Neural-network predictions for real and hypothetical materials (not calculations)

Calculations on Ni(111) in contact with NiSi2(111) with ML-r2SCAN+rVV10 (remark: this method failed a lab check) yield a W_sep of 3.7 J m-2.